ML estimates for known or invented materials (not calculations):

We ran ML-hybrid DFT (HSE06) on Sm2UGe3 [C2/m] (remark: 4f levels left out) and found that its estimated bandgap is 0.0 eV. When Na10NbW2SbS16 [I-4] is calculated with ML-hybrid DFT (HSE06), the estimated bandgap is 2.5 eV. We ran ML-hybrid DFT (HSE06) on CaBiAlO4 [Cmcm] and found that its estimated bandgap is 2.8 eV. We ran ML-hybrid DFT (HSE06) on Ba3CdSb2O9 [P-3m1] and found that its estimated bandgap is 1.6 eV. When Mn3Fe2Lu(PO4)6 [P1] is calculated with ML-hybrid DFT (HSE06), the estimated bandgap is 1.9 eV. When C13H9Ru2NO [P-1] is calculated with ML-hybrid DFT (HSE06), the estimated bandgap is 3.3 eV. We ran ML-DD-RSH-CAM with spin-orbit coupling on CsBa2Nb3O10 [P4/mbm] and found that its estimated bandgap is 4.1 eV. When Be2NiO3 [P-4m2] is calculated with ML-GW (G0W0@HSE06), the estimated bandgap is 4.1 eV. When SrCaIr2O6 [P3m1] is calculated with ML-hybrid DFT (HSE06), the estimated bandgap is 0.1 eV. We ran ML-hybrid DFT (HSE06) on cobalt(II) sulfide [P4/nmm] and found that its estimated bandgap is 0.0 eV. We ran ML-DD-r2SCANH with spin-orbit coupling on Gd5O4(TeO3)2Cl3 [C2/m] and found that its estimated bandgap is 5.9 eV. We ran ML-hybrid DFT (HSE06) on Hg3PuO2F6 [Cmmm] and found that its estimated bandgap is 3.0 eV. When Bi4Se5 [R-3m] is calculated with ML-hybrid DFT (HSE06), the estimated bandgap is 0.0 eV. We ran ML-hybrid DFT (HSE06) on Ga7RhTi8O28 [P1] and found that its estimated bandgap is 3.5 eV. When KMn8Tl7Bi8Br48 [P312] is calculated with ML-hybrid DFT (HSE06), the estimated bandgap is 3.4 eV. When Rb2AsCl5 [I4mm] is calculated with ML-hybrid DFT (HSE06), the estimated bandgap is 4.2 eV.